Predictions of a model fitted to DFT for known or invented materials

With ML-r2SCAN shifted to the HSE06 gap, we obtain for Li8As3RhS3O22 in No. 36 a birefringence Δn at 589 nm of 0.034.
Calculations on Na2GeSiTe2S2 in No. 42 with ML-r2SCAN shifted to the HSE06 gap yield a birefringence Δn at 589 nm of 0.92.
With ML-r2SCAN+rVV10 shifted to the HSE06 gap, we obtain for Cs2PoBr6 in No. 87 a birefringence Δn at 589 nm of 0.025.
With ML-r2SCAN shifted to the HSE06 gap, we obtain for Ba2AgYO4 in P4/mmm a birefringence Δn at 589 nm of 0.085.
With ML-r2SCAN+rVV10 shifted to the HSE06 gap, we obtain for V3H32C21N4Cl4O4 in No. 14 a birefringence Δn at 589 nm of 0.129.
With ML-r2SCAN shifted to the HSE06 gap, we obtain for Ca4P2Te in No. 139 a birefringence Δn at 589 nm of 0.106.
Calculations on RaSm2Ti3O10 in Cmcm with ML-r2SCAN shifted to the HSE06 gap yield a birefringence Δn at 589 nm of 0.039.
With ML-r2SCAN shifted to the HSE06 gap, we obtain for NaBeSb in P63/mmc a birefringence Δn at 589 nm of 1.01.
Calculations on C6H10NNaO9Se in No. 2 with ML-r2SCAN+rVV10 shifted to the HSE06 gap yield a birefringence Δn at 589 nm of 0.39.
With ML-r2SCAN+rVV10 shifted to the HSE06 gap, we obtain for NiMnSb2S4Cl2 in No. 2 a birefringence Δn at 589 nm of 0.59.
Calculations on BiInWO6 in No. 163 with ML-r2SCAN shifted to the HSE06 gap yield a birefringence Δn at 589 nm of 0.035.
With ML-r2SCAN+rVV10 shifted to the HSE06 gap, we obtain for MnAs4S7 in No. 12 a birefringence Δn at 589 nm of 1.39.
Calculations on ScTa8Al7O32 in No. 12 with ML-r2SCAN shifted to the HSE06 gap yield a birefringence Δn at 589 nm of 0.080.
Calculations on SrGe2SbO7 in No. 5 with ML-r2SCAN+U shifted to the HSE06 gap yield a birefringence Δn at 589 nm of 0.230.
With ML-r2SCAN shifted to the HSE06 gap, we obtain for Ca4SrH10 in No. 166 a birefringence Δn at 589 nm of 0.0129.
With ML-r2SCAN shifted to the HSE06 gap, we obtain for NaTlRaO3 in No. 15 a birefringence Δn at 589 nm of 0.123.
With ML-r2SCAN shifted to the HSE06 gap, we obtain for TlVO(MoO4)2 in P212121 a birefringence Δn at 589 nm of 0.099.
With ML-r2SCAN shifted to the HSE06 gap, we obtain for Mg5Zn3WSi3O17 in No. 1 a birefringence Δn at 589 nm of 0.044.
Calculations on SrTiGeO5 in No. 14 with ML-r2SCAN shifted to the HSE06 gap yield a birefringence Δn at 589 nm of 0.131.
Calculations on HgZn(PO4)F in No. 14 with ML-r2SCAN shifted to the HSE06 gap yield a birefringence Δn at 589 nm of 0.075.
Calculations on CaPa3B2O9F5 in No. 164 with ML-r2SCAN shifted to the HSE06 gap yield a birefringence Δn at 589 nm of 0.090.
Calculations on K2CoGeF6 in No. 148 with ML-r2SCAN+U shifted to the HSE06 gap yield a birefringence Δn at 589 nm of 0.0065.
Calculations on C20H14F4O4 in P-1 with ML-r2SCAN+rVV10 shifted to the HSE06 gap yield a birefringence Δn at 589 nm of 0.56.
Calculations on Ba12ZrSn2Te8S8 in Pmmm with ML-r2SCAN+rVV10 shifted to the HSE06 gap yield a birefringence Δn at 589 nm of 0.31.
Calculations on C12H16ClN5O2Cr in No. 2 with ML-r2SCAN+rVV10 shifted to the HSE06 gap yield a birefringence Δn at 589 nm of 0.248.
With ML-r2SCAN+U shifted to the HSE06 gap, we obtain for CuMgSr4O8 in No. 1 a birefringence Δn at 589 nm of 0.76.
With ML-r2SCAN shifted to the HSE06 gap, we obtain for VMo3O11F in Pc a birefringence Δn at 589 nm of 0.234.
With ML-r2SCAN+U shifted to the HSE06 gap, we obtain for In2MoO5 in No. 14 a birefringence Δn at 589 nm of 0.41.
Calculations on La2Sc3Ag5O10 in No. 1 with ML-r2SCAN shifted to the HSE06 gap yield a birefringence Δn at 589 nm of 0.091.
Calculations on S2IBr in No. 15 with ML-r2SCAN+rVV10 shifted to the HSE06 gap yield a birefringence Δn at 589 nm of 1.69.
Calculations on BaLaCuTeSe2 in No. 62 with ML-r2SCAN+rVV10 shifted to the HSE06 gap yield a birefringence Δn at 589 nm of 0.134.
Calculations on KNiTlCl6 in No. 149 with ML-r2SCAN+U+rVV10 shifted to the HSE06 gap yield a birefringence Δn at 589 nm of 0.067.